Q: What does ML-r2SCAN meta-GGA give for cubic Ta₈K₇RbO₂₄ (No. 221)?
A: The predicted energy gap is 2.47 eV.